Estimates, from a fitted model

For each compound: ML-estimated coefficient of linear thermal expansion [10⁻⁶/K]; ML-estimated bulk modulus [GPa]; ML-estimated atomic volume [Å³]; ML-estimated thermal conductivity [W/m·K]
AlFe<sub>2</sub>N, 11 174 10.25 18.0
Sr4ErB3O10, 10 81 13.47 1.56
AgGdO<sub>2</sub>, 4.8 108 17.10 4.71
Hf2InO (space group P63/mmc), 10 154 16.65 14.5
Fe<sub>2.82</sub>Co<sub>0.18</sub>Ge, 13 146 12.18 12.9
B3Ba0.75Ca3.25ErO10, 7.8 100 12.84 1.90
TiP<sub>0.04</sub>Zr<sub>0.96</sub>H<sub>6.5</sub>, 14 97 7.34 9.1
GeWO<sub>4</sub>, 5.4 189 10.74 6.5
EuGa<sub>3</sub>Ge, 17 54 21.2 11.9
MnOF, 13 90 10.99 3.17
Ti<sub>3</sub>Si<sub>0.29</sub>Ge<sub>0.71</sub>C<sub>2</sub>, 9 178 12.19 33.3
ScHS<sub>2</sub>, 13 34.5 18.99 4.70
MgTa<sub>2</sub>Hg<sub>3</sub>O<sub>9</sub>, 9 132 12.82 1.60
Li<sub>3</sub>Na(MoO<sub>4</sub>)<sub>2</sub>, 22 50.1 12.98 2.57
Cd0.95Zn0.05, 30 46.3 21.4 79
Co2PO3(SbO4), 9 105 11.74 3.01
CaZrCl<sub>6</sub>, 22 13.4 29.2 1.58
Sm<sub>0.75</sub>Ho<sub>0.25</sub>, 12 38.4 32.4 7.8
AgP<sub>2</sub>Br<sub>7</sub>, 31 11.9 30.0 0.61
Cr<sub>4</sub>Ru<sub>3</sub>O<sub>12</sub>, 6.7 207 9.99 8.9
orthorhombic AsIrSe (space group Pca2<sub>1</sub>), 7.1 172 17.34 10.7
Ho2Hf2S7, 11 84 21.3 1.05
cubic EuPd (space group Pm-3m), 20 57 24.5 17.1
cubic ErInFe<sub>2</sub> (space group Fm-3m), 13 96 17.76 8.0